ML estimates for possibly hypothetical materials:

The (100) surface plane of Rh was studied in ML-r²SCAN, where its mean in-plane tensile surface stress equals 2.64 N/m. The (111) surface of Ni23B6 (Fm-3m) was studied in ML-r²SCAN, where its mean in-plane tensile surface stress equals 2.42 N/m. Within ML-r²SCAN, the (01-11) surface plane of K<sub>3</sub>Y(PO<sub>4</sub>)<sub>2</sub> (P-3m1) is found to have a mean in-plane tensile surface stress of 0.72 N/m. The (101) surface of LiPtBi (Pnma) was studied in ML-r²SCAN, where its mean in-plane tensile surface stress equals 0.64 N/m. The (110) surface of Hf4Mn4Nb2Co2Sn (Fm-3m) was studied in ML-r²SCAN, where its mean in-plane tensile surface stress equals 1.30 N/m. The (010) surface plane of V<sub>2</sub>B<sub>3</sub> (Cmcm) was studied in ML-r²SCAN, where its mean in-plane tensile surface stress equals 3.29 N/m. Within ML-r²SCAN, the (103) surface of CoRuSb2 (P4/nmm) is found to have a mean in-plane tensile surface stress of 1.42 N/m. The (111) surface plane of La<sub>3</sub>Ge<sub>5</sub> (Cmcm) was studied in ML-r²SCAN, where its mean in-plane tensile surface stress equals 0.81 N/m. The (001) surface plane of TbSe<sub>2</sub> (P4/nmm) was studied in ML-r²SCAN+rVV10, where its mean in-plane tensile surface stress equals 2.17 N/m. Within ML-r²SCAN, the (110) surface plane of Y<sub>5</sub>Si<sub>3</sub>N<sub>9</sub> (Cmce) is found to have a mean in-plane tensile surface stress of -0.33 N/m. The (001) surface plane of Rb<sub>2</sub>Ga<sub>2</sub>O(BO<sub>3</sub>)<sub>2</sub> (P2<sub>1</sub>/c) was studied in ML-r²SCAN, where its mean in-plane tensile surface stress equals 0.00 N/m. Within ML-r²SCAN, the (100) surface of Pd3Au2 (Cmcm) is found to have a mean in-plane tensile surface stress of 1.91 N/m. The (110) surface of ZnZrTe (P4/nmm) was studied in ML-r²SCAN+rVV10, where its mean in-plane tensile surface stress equals 0.97 N/m. The (001) surface of ScYAl2 (P4/mmm) was studied in ML-r²SCAN, where its mean in-plane tensile surface stress equals 1.13 N/m. Within ML-r²SCAN+U, the (021) surface plane of Lu<sub>2</sub>MnO<sub>4</sub> (Pbca) is found to have a mean in-plane tensile surface stress of 0.77 N/m. The (111) surface of N2Rh6Er (Fm-3m) was studied in ML-r²SCAN, where its mean in-plane tensile surface stress equals 2.23 N/m.